# A fitted model's guesses for possibly hypothetical materials (not first-principles results)

We ran ML-r²SCAN on MgPtRa4 in I4/mcm and found that its imaginary dielectric function ε$_{2}$ (interband only) at 3 eV is 4.32. We ran ML-r²SCAN on Zr$_{6}$SnN in R$\bar{3}$, no. 148 and found that its C$_{12}$ is 85 GPa. When CaCdZn2S4 in I-42m is calculated with ML-r²SCAN, the bulk modulus of elasticity is 59 GPa. When Y(CN$_{2}$)F in P2$_{1}$/m, no. 11 is calculated with ML-r²SCAN, the lattice vibrational free energy at 200 K is 85.3 meV atom⁻¹.